Ba<sub>3</sub>(BO<sub>3</sub>)As (space group P6<sub>3</sub>/mmc), substitutional lanthanum on the barium site (La<sub>Ba</sub>)
functional: ML-r²SCAN with HSE06 band edges
remark: further charges may be stable
ε(+/0) − E<sub>v</sub>: 2.2 eV

ordered Hf<sub>0.75</sub>Zr<sub>0.25</sub>S<sub>2</sub> (space group R-3m), substitutional niobium on the hafnium site (Nb<sub>Hf</sub>)
functional: ML-hybrid DFT (HSE06)
remark: further charges may be stable
ε(+/0) − E<sub>v</sub>: 1.0 eV

SrGa2As2O7 (space group Pnma), interstitial O
functional: ML-r²SCAN with HSE06 band edges
remark: further charges may be stable
ε(+/0) − E<sub>v</sub>: 0.9 eV

La<sub>2</sub>O<sub>2</sub>S (lanthanum oxysulphide) (space group P-3m1), oxygen vacancy (V<sub>O</sub>)
functional: ML-r²SCAN with HSE06 band edges
remark: further charges may be stable
ε(+/0) − E<sub>v</sub>: 3.3 eV

HgS (space group C2/m), S on Hg's site
functional: ML-hybrid DFT (HSE06)
remark: further charges may be stable
ε(+/0) − E<sub>v</sub>: 0.7 eV

CuFeS<sub>2</sub> (copper iron disulfide) (space group Pmc2<sub>1</sub>), substitutional fluorine on the sulfur site (F<sub>S</sub>)
functional: ML-r²SCAN with HSE06 band edges
remark: further charges may be stable
ε(+/0) − E<sub>v</sub>: 1.1 eV

KNa<sub>2</sub>PO<sub>4</sub> (space group Fmm2), oxygen vacancy (V<sub>O</sub>)
functional: ML-hybrid DFT (HSE06)
remark: further charges may be stable
ε(+/0) − E<sub>v</sub>: 2.4 eV

ordered Cd<sub>0.75</sub>Zn<sub>0.25</sub>Se (space group P-43m), substitutional carbon on the zinc site (C<sub>Zn</sub>)
functional: ML-hybrid DFT (HSE06)
remark: further charges may be stable
ε(+/0) − E<sub>v</sub>: 1.0 eV